Estimates, from a fitted model

Each compound, then its ML-estimated elastic stiffness constant C11 [GPa]
Si3Sb4 = 68
KNiI3 = 29
RbPrO2 = 170
Pt0.83Ru0.17 = 350
CrH2 = 200
CsLiCl2 (Fm-3m) = 34
ZrTiV = 130
Sn0.05Ge0.95P = 72
Sr2GeBr4O14 = 62
RuI4 (Pa-3) = 28
Rb6Sr2Ce2O9 = 100
K2PdBr6 = 22
Sn0.87W0.13 = 100
MnCl = 49
Sm2TeO4 = 160
CeCu4Sb12 (Im-3) = 120
Hg3PHO4 = 73
Na3BeBr5 = 29
Ge2Cr = 210
Cs3SiBr7 = 17
Zr3CdI2Cl12 = 29
K2SrO2 = 90
Se3Sn = 59
V5SiGe2 = 340
LiBaI3 = 33
MgCd2 = 75
V0.9Cr0.1 = 260
BaHF3 = 53
Pd0.5Ir0.5 = 390
W5SnAs2 = 330
Cu0.18Ni0.82 = 250
SeF6 = 9